ML-DFT-r2SCAN predicts that Hf2 Ru3 Y1 in C2/m, monoclinic has a heat of formation of -0.61 eV atom⁻¹.

ML-r2SCAN+U and HSE06 gives Ir1 Mn1 O6 Sr1 in P312, trigonal a static k value of 15.1.

ML-DFT-HSE06 gives Ac1 I1 O2 Pb1 in P21/m, monoclinic an estimated band gap of 3.82 eV.

ML-r2SCAN with hybrid band edges predicts that the InAs/a-SiO0.44N1.04 interface (remark: a learned potential made the glass; this method failed a lab check) has a conduction band offset (CBO, Si1O0.44N1.04 minus InAs) of 3.82 eV.

ML-r2SCAN+rVV10 predicts that amorphous Si51Au49 oxide (remark: a learned potential made the glass) has an elastic modulus (E) of 56 GPa.

ML-DFT-r2SCAN predicts that the a-HfO2–crystalline Ti3MoC4 interface (remark: a learned potential made the glass) has a work per unit area to separate the interface without relaxation of 1.43 J/m².

ML-DFT-r2SCAN gives the (0 1 0) face of Ba1 O8 Si2 Te1 in Ccc2, orthorhombic (from the bulk band edges) an ionization energy of 6.56 eV.

ML-DFT-HSE06 predicts that a hydrogen-site vacancy in Ca1 H6 Sr2 in P-62m, hexagonal (remark: further charges may be stable) has a (0/-1) CTL above the VBM of 3.94 eV.